ML-r²SCAN+U gives RhSb2O6 in P42/mnm a root-mean-square Fermi velocity of 3.4 ×10⁵ m/s.
ML-r2SCAN gives tetragonal CsY2Cu16Pd8 in I4/mmm a root-mean-square Fermi velocity of 5.5 ×10⁵ m/s.
ML-r2SCAN gives orthorhombic CaInAl in Pnma a root-mean-square Fermi velocity of 5.6 ×10⁵ m/s.
ML-r2SCAN predicts that rhombohedral Rh3Cu3Ba in R-3 has a root-mean-square Fermi velocity of 2.1 ×10⁵ m/s.
ML-r2SCAN gives hexagonal CeTi4GaN2 in P-6m2 a root-mean-square Fermi velocity of 2.4 ×10⁵ m/s.
ML-r2SCAN gives rhombohedral SbGa12In6 in R-3 a root-mean-square Fermi velocity of 7.6 ×10⁵ m/s.
ML-r2SCAN predicts that orthorhombic Ba4Ca3ScAl56 in F222 has a root-mean-square Fermi velocity of 5.5 ×10⁵ m/s.
ML-r2SCAN predicts that rhombohedral Y4Hf2Ta3Al3Zn6 in R-3m has a root-mean-square Fermi velocity of 2.7 ×10⁵ m/s.
ML-r2SCAN predicts that cubic Zn2Ge5Pd5C12 in F-43m has a root-mean-square Fermi velocity of 4.0 ×10⁵ m/s.
ML-r2SCAN gives triclinic ordered Sr1.5Ca0.5As4IrRh3 in P1 a root-mean-square Fermi velocity of 3.5 ×10⁵ m/s.
ML-r2SCAN predicts that tetragonal Sr23AgPdPt3 in I4/m has a root-mean-square Fermi velocity of 2.9 ×10⁵ m/s.
ML-r2SCAN predicts that Sr3Zn2Hf4 in C2/m has a root-mean-square Fermi velocity of 2.7 ×10⁵ m/s.
ML-r2SCAN gives Rh4VCo3 in Pmmm a root-mean-square Fermi velocity of 3.7 ×10⁵ m/s.
ML-r2SCAN gives tetragonal Zr3PdSi2 in P4/mmm a root-mean-square Fermi velocity of 3.6 ×10⁵ m/s.
ML-r2SCAN gives tetragonal Y21Cr5In7B8 in P4_2nm a root-mean-square Fermi velocity of 2.0 ×10⁵ m/s.
ML-r2SCAN predicts that tetragonal Zr2PdGe8 in P4/mmm has a root-mean-square Fermi velocity of 6.6 ×10⁵ m/s.